Estimated by a model fitted to DFT

A Mg substitutional on Si neighboring an O substitutional on C in 3C-SiC was studied in surrogate HSE06, where its binding energy (positive if they attract) (Fermi level at the conduction band's bottom) equals 3.21 eV.
Within ML-HSE06, As on Si's site next to interstitial Cu in α-quartz SiO2 (space group P3221) is found to have a binding energy (positive if they attract) (As_Si(-1) + Cu_i(-1) → As_Si–Cu_i(-2)) of 0.26 eV.